| Compound | Symmetry | Case | Functional | Remark | Result |
|---|---|---|---|---|---|
| (001)-oriented Rh2Pt5Be2Sc5 surface | P4/mmm, no. 123 | - | ML-r²SCAN | - | work function 4.23 eV |
| melt-quenched amorphous Sb18Ge21Se61 | - | - | ML-r2SCAN+rVV10 | a learned potential made the glass | formation energy -0.19 eV/atom |
| Sc16Ge11I | P-4, no. 81 | - | ML-PBEsol | - | estimated band gap 0.00 eV |
| ScZrTaO6 | P-1 | - | ML-r²SCAN | - | energy of formation -3.56 eV/atom |
| amorphous Sn81Mg14Hf5 oxide | - | - | ML-r2SCAN with HSE06's shift | a learned potential made the glass; this method failed a lab check | estimated Tauc gap 2.53 eV |
| Ba2CaB2O6 | C2/m, no. 12 | substitutional La impurity at the Ba site (LaBa), in the growth that favours it most | ML-r2SCAN with HSE06 band edges | further charges may be stable | formation energy with Fermi level in mid gap -0.65 eV |
| Gd5Sb4S | Immm, no. 71 | neutral S-site vacancy (VS), S-rich | ML-r²SCAN | - | defect formation energy 5.04 eV |
| a-Co62W9Hf11Mg18 | - | - | ML-r²SCAN | a learned potential made the glass | density 9.32 g/cm³ |
| ZnMo on amorphous HfO2 | - | - | ML-r²SCAN | a learned potential made the glass; this method failed a lab check | effective work function 3.82 eV |
| (110)-oriented Ga4Rh4Ca3 surface | I-43m, no. 217 | - | an ML model of the study of adsorption in HSE06 (starting from r2SCAN's structures) | - | adsorption energy of H by HSE06 -0.81 eV |
| Hg4Sc2N | I41/amd | - | ML-r²SCAN | - | plasma frequency 3.71 eV |
| Sr(VO)2(PO4)2 | Fdd2 | - | ML-r2SCAN+U | - | hole mass 6.4 m_e |
| Eu2Ge4O11 | P42/m | - | ML-r²SCAN | - | bulk modulus 115 GPa |
| TaSi2(10-10) contact on cubic C(111), fit 2 | - | - | ML-r2SCAN+rVV10 with HSE06 band edges | this method failed a lab check | electron barrier 4.17 eV |
| Al2O3 with a Sb3Pt metal gate | - | - | ML-r²SCAN | a learned potential made the glass; this method failed a lab check | effective work function 4.73 eV |
| Ru alloyed with C (T = 600 K) | - | - | ML-r²SCAN | - | free energy of segregation to grain boundaries -1.07 eV |